Crystal  Symmetry  Case  Theory  Remark  Result
SrGe3  R-3m  neutral Ge vacancy, Ge-rich  ML-r²SCAN  -  formation energy 0.28 eV
Ca(111)/Mo-terminated A15-type Mo3Si(110)  -  -  ML-r2SCAN+rVV10  this method failed a lab check  work of separation 2.36 J/m²
amorphous 20.5Al2O3·38.6TeO2·24.1ZrO2·16.9HfO2  -  -  ML-r2SCAN with HSE06's shift  a learned potential made the glass; this method failed a lab check  estimated Tauc gap 4.15 eV
MnRh2Se4  Fd-3m  -  ML-r2SCAN and HSE06  -  electronic permittivity 11.8
a-SiO2/(Sn,Ce)Ox/a-HfO2 (interlayer with Sn:Ce = 50:50 and 3.6×10¹⁴ cations cm⁻²)  -  -  ML-r²SCAN  a learned potential made the glass; this method failed a lab check; the HfO2 is largely crystalline  threshold shift -0.309 V
P4/nmm LaOF(101) on R-3m RbErO2(0001)  -  -  ML-r2SCAN+rVV10 with HSE06 band edges  4f levels left out  valence offset (film less substrate) -4.54 eV
amorphous 67ZrO2·22HfO2·11SiO2  -  -  ML-r²SCAN  a learned potential made the glass  static dielectric constant 20.2
K6Zr8Cr9As15  P-3m1  -  ML-r²SCAN  -  formation energy -0.80 eV/atom
Al0.375Ga0.625Sb/In0.1875Ga0.8125P0.125Sb0.875 on Al0.5625Ga0.4375Sb(001)  -  -  ML-HSE06 + SOC  this method failed a lab check  hole barrier from the first layer into the second -0.13 eV
GaAs(001) with a TiC overlayer  -  -  ML-r2SCAN with HSE06 band edges  this method failed a lab check  electron barrier 0.36 eV
MgV2O6 (magnesium metavanadate)  Pbcn  fluorine-on-oxygen substitution  ML-r2SCAN with HSE06 band edges  further charges may be stable  transition level above valence band (+1/0) 2.49 eV
amorphous La0.83Al0.17O1.167N0.222  -  -  ML-r2SCAN+rVV10  a learned potential made the glass  formation energy -3.22 eV/atom